In place of calculations or measurements, all entries below give a machine-learned model's estimate of what the named method would yield. Some random noise has been added.

Our ML-predicted HSE06 estimate of the cumulative binding energy for a vacancy decorated with one C and three Te on adjacent substitutional sites in silicon (remark: all defects neutral) is 9.0 eV.
Estimated neutral binding energy (referenced to the two isolated neutral defects, positive if pairing is favoured) for a defect pair in Si (Fd-3m) with an interstitial Ta atom next to Ba on a host lattice site (ML-predicted HSE06): 2.6 eV.
At the ML-predicted HSE06 level, the total complex binding energy (summed formation energies of the neutral constituents minus that of the neutral cluster) for a vacancy decorated with one Te and two Se on adjacent substitutional sites in Si (Fd-3m) is about 8.1 eV.
For a system consisting of the 1NN complex of a single Mn atom replacing Ge with In substituting for Ge in germanium, the ML-predicted HSE06 binding energy (neutral pair relative to its separate neutral parts, positive if bound) is 0.3 eV.
The cluster binding energy (isolated neutral vacancy and dopants minus the neutral cluster) obtained with ML-predicted HSE06 for a dopant-vacancy complex of composition In2Ge2V in silicon is about 4.45 eV.
The table lists the ML-predicted HSE06 association energy (energy released on pairing, with all species neutral) for the first-neighbour pair formed by a single Cl interstitial and a single Ta atom replacing Ge in Ge as 1.3 eV.
For a complex of the Ru_i defect and an extra Ta atom between lattice sites at nearest-neighbour separation in SiGe, ordered as zinc blende (the real alloy is random), ML-predicted HSE06 gives the pair stabilization energy (energy saved by combining two neutral defects into a neutral complex) as 0.9 eV.
In ML-predicted HSE06, the binding energy (energy released when two neutral defects form a neutral pair) associated with Ge (Fd-3m) containing an extra Co atom between lattice sites and Al on the Ge sublattice as nearest neighbours is 1.38 eV.
Next is a pair of adjacent defects in Ge (Fd-3m) comprising one Ta atom in place of a host Ge atom and Cd on the Ge sublattice, where ML-predicted HSE06 puts the binding energy (drop in energy from two distant neutral defects to one neutral pair) at 1.2 eV.
The table lists the ML-predicted HSE06 trap binding energy (last interstitial only, all species neutral, positive if trapped) for F at an interstitial site bound to a vacancy whose nearest neighbours include two C in germanium as about 2.0 eV.
With the ML-predicted HSE06 functional, the association energy (energy released on pairing, with all species neutral) for the 1NN complex of the B-on-Si substitution with the vanadium interstitial in silicon works out to 1.78 eV.
Applied to a cluster of three N substituted next to a vacancy in germanium after capturing an extra Hf atom between lattice sites, ML-predicted HSE06 gives the trap binding energy (last interstitial only, all species neutral, positive if trapped) as 4.42 eV.
For a single Mn interstitial paired with a single B interstitial at nearest-neighbour distance in germanium, the binding energy (drop in energy from two distant neutral defects to one neutral pair) expected from ML-predicted HSE06 is about 2.66 eV.
For the defect in germanium made by adding an interstitial Pt atom to a vacancy with four Mg on neighbouring lattice sites, the ML-predicted HSE06 trap binding energy (last interstitial only, all species neutral, positive if trapped) is 3.1 eV.
Q: What is the ML-predicted HSE06 defect-pair binding energy for a substitutional F atom directly beside Y on the Si sublattice in silicon (remark: all defects neutral)? A: 3.8 eV.
The entry for the first-neighbour pair formed by an extra Sc atom between lattice sites and Pt on the Si sublattice in Si (Fd-3m) (remark: all defects neutral) records the ML-predicted HSE06 defect-pair binding energy as 2.0 eV.
If you need the interstitial trapping energy (energy before capture minus energy after, neutral charge states throughout) for one Ti atom in an interstitial position bound to the dopant-decorated vacancy In3V in Ge, ML-predicted HSE06 gives 1.8 eV.
Density functional theory with ML-predicted HSE06 puts the neutral-pair binding energy (positive when the pair is more stable than its separate neutral parts) for the Li_i defect next to Zn substituting for Si in silicon at 1.4 eV.
